# Learned estimates of DFT results for real and hypothetical materials (not calculations)

Compound; Symmetry; Method; Remark; Result
Sn₆Cu₂Mn₅Tm₁₂Te₄; P-3m1; ML-r²SCAN+rVV10; -; lowest plasma frequency 0.93 eV
Sn (100)–4H-type SiC (11−20) interface; -; ML-r²SCAN+rVV10; this method failed a lab check; contact angle 0 degrees
ScSeCl; Pmmn; ML-r²SCAN+rVV10; -; distance to the next conduction band 0.01 eV
Zr4BN3; I4/mmm; ML-r2SCAN meta-GGA; -; Young's modulus 393 GPa
NbZrAs; P4/nmm; ML-r2SCAN meta-GGA; -; width of hyperbolic range 0.000 eV
Ni3P2; P-4m2; ML-r2SCAN meta-GGA; -; resistivity times mean free path along worst axis 15.2 ×10⁻¹⁶ Ω m²
Ti2FeCoSi; P4/nmm; ML-r2SCAN meta-GGA; -; elastic constant (C13) 113 GPa
amorphous Sn52Ge33Mg15 oxide; -; ML-r²SCAN with HSE06's shift; "a learned potential made the glass; this method failed a lab check"; refractive index at 633 nm 1.931
ZrSiSe (001) on a Sb₂Te₃ (0001) substrate; -; ML-r²SCAN+rVV10 with HSE06 band edges; this method failed a lab check; hole barrier 0.07 eV
Ru₃MnMg₄; P4/mmm; ML-r2SCAN meta-GGA; -; Curie Weiss temperature 33 K
MnPt2Au2; C2/m; ML-r2SCAN meta-GGA; -; magnetic moment 0.000 μB/atom
ScCa₈Sr₂As₇Se; R3m; ML-r²SCAN with spin–orbit coupling; -; conduction spin splitting coefficient α 0.0676 eV Å